## (0 1 0) KLa4Ge5 surface (Cmcm, orthorhombic)
ML-r2SCAN results
γ_surf: 0.16 J m⁻²

## RbMn2S3 (Pnnm)
ML-r2SCAN results
hole eff. mass: 3.3 m0

## ZnAuF6 (P-1, triclinic)
ML-r²SCAN+rVV10 results
remark: without LO-TO splitting
ω_max(Γ): 591 cm-1

## Ca2NpS5 (Cmcm, orthorhombic)
ML-r2SCAN results
hole eff. mass: 2.07 m0

## amorphous In85Cu13Zn2 oxide
ML-r²SCAN with HSE06's shift results
remark: a learned potential made the glass; this method failed a lab check
estimated Tauc bandgap E_g: 1.98 eV

## HfTiSi10N16 (C2/m)
ML-HSE06 results
estimated electronic band gap: 2.60 eV

## Sr3LaNi2W2O12 (P1, triclinic)
ML-HSE06 results
optical dielectric constant: 4.77

## amorphous Si21Ge9S50Se20
ML-r²SCAN+D3 results
remark: a learned potential made the glass
energy of formation: -0.43 eV per atom

## (0 1 0) Dy2LaCr surface (C2/m, monoclinic)
ML-r2SCAN results
γ_surf: 0.93 J m⁻²

## amorphous ZrO2–TaLa interface
ML-r2SCAN results
remark: a learned potential made the glass
work of separation with slabs frozen at the interface geometry: 3.35 J m⁻²

## β-Al1.25In0.25Ga0.5O3/β-Al0.75Ga1.25O3 on β-Al0.25In0.25Ga1.5O3(010)
an ML model of a dielectric-dependent hybrid + SOC results
remark: this method failed a lab check
conduction band discontinuity ΔE_c (positive if higher in the second layer): 0.00 eV

## SrAg2MgV2O8 (P-3, trigonal)
ML-r2SCAN results
remark: without LO-TO splitting
ω_max(Γ): 897 cm-1

## TiCu4Zn3 (I4/mmm), (100) surface
ML-r2SCAN results
work function Φ: 4.58 eV

## C16H10CdN6S2 (P-1)
ML-HSE06 results
estimated electronic band gap: 3.15 eV

## ScSn3Bi5 (P3m1, trigonal)
ML-r²SCAN+rVV10 results
ħω_p: 2.31 eV

## amorphous Zr53Nb34Sr13 oxide
ML-r²SCAN+rVV10 results
remark: a learned potential made the glass
volumetric mass density: 5.06 g cm⁻³